Estimated by a model fitted to DFT

| Compound | Method | Remark | W_sep [J/m²] |
|---|---|---|---|
| IrO2(100) on a CuNbO3(110) substrate | surrogate r2SCAN+rVV10 | this method failed a lab check: work of separation | 1.96 |
| AlAsO4(01-12) on a SiO2(100) [P41212] substrate | surrogate r2SCAN+rVV10 | - | 2.77 |
| C2/m Nb2Se(001) on I4/mmm Ca4Bi2O(001) | surrogate r2SCAN+rVV10 | this method failed a lab check: work of separation | 0.71 |
| Pnma YF3(010) on C2221 Y3TaO7(110) | surrogate r2SCAN+rVV10 | - | 1.49 |
| CoGa3(001) on a SrHg(100) substrate | surrogate r2SCAN+rVV10 | - | 2.07 |
| WC(11-20) on a ScN(100) substrate | surrogate r2SCAN+rVV10 | this method failed a lab check: work of separation | 1.81 |
| P63/mmc Hf(10-11) on Fd-3m LaPt2(110) | surrogate r2SCAN+rVV10 | - | 3.95 |
| Cu3Al(021) on an Ac(111) substrate | surrogate r2SCAN+rVV10 | - | 2.47 |
| I-43m Pd16S7(110) on P-3m1 Ag2F(01-11) | surrogate r2SCAN+rVV10 | - | 1.8 |
| Bi12GeO20(110) on a LiF(100) substrate | surrogate r2SCAN+rVV10 | - | 0.33 |
| Ba3V2O8(01-12) on a NaTmS2(10-14) substrate | surrogate r2SCAN+rVV10 | - | 0.7 |
| Ti3Al(10-10) on a Cu(111) substrate | surrogate r2SCAN+rVV10 | - | 3.62 |